crystal & symmetry & case & theory & remark & result \\
\hline
junction between β-(InₓGa₁₋ₓ)₂O₃ (x = 0.125) and β-(AlₓGa₁₋ₓ)₂O₃ (x = 0.375) on β-Al₁.₅Ga₀.₅O₃(2̄01) & - & - & an ML model of a dielectric-dependent hybrid with spin–orbit coupling & this method failed a lab check & electron barrier from the first layer into the second 0.8 eV \\
HfNb on top of amorphous ZrO₂ & - & - & ML-r²SCAN & a learned potential made the glass & unrelaxed work of separation 4.1 J/m² \\
Ti & P63/mmc & dilute Ir solute & ML-r²SCAN & - & heat of solution from its element -1.4 eV \\
monoclinic BaKBAs₂O₈ & #9 & - & ML-r2SCANh & - & predicted band gap 5.8 eV \\
tetragonal Zn₁₁Po₁₀Br₂ & #115 & - & ML-r2SCAN+rVV10 & - & bulk modulus 37 GPa \\
CoGa(110) deposited on CuBSe₂(103) & - & - & ML-r2SCAN+rVV10 with HSE06 band edges & this method failed a lab check & electron barrier 1.6 eV \\
hexagonal UTh₂Sm₂Te₁₀ & #173 & - & ML-r²SCAN & - & formation energy -1.4 eV/atom \\
diamond(110)–PtGa₂ interface & - & - & ML-r2SCAN with HSE06 band edges & this method failed a lab check & electron barrier 4.3 eV \\
tetragonal Ir₄Fe₄Si₅ & #87 & - & ML-r²SCAN & - & plasma frequency 2.4 eV \\
amorphous S10In9Se81 & - & - & ML-r²SCAN & a learned potential made the glass & static dielectric constant 11 \\
orthorhombic Ca₉As₂S₆ & #62 & - & ML-r²SCAN & - & bulk modulus 50 GPa \\
Ge₂₅.₁Si₆.₃P₁.₇O₆₆.₉ glass & - & - & ML-r2SCAN+rVV10 & a learned potential made the glass & Young's modulus 48 GPa \\